Predictions of a model fitted to DFT for known or invented materials.

NdScTe6 (neodymium scandium telluride) (space group #6) by ML-r2SCAN+rVV10, from the Fermi surface => direction-averaged plasma frequency 4.01 eV
Mg3Si4Ge2Rh6 (space group #139) by ML-DFT-r2SCAN => plasma frequency ω_p 3.88 eV
PuGe4Pt6O2 (space group Cm) by ML-DFT-r2SCAN => plasma frequency ω_p 2.10 eV
FeNi14Si (iron nickel silicide) (space group #123) by ML-DFT-r2SCAN => plasma frequency ω_p 4.67 eV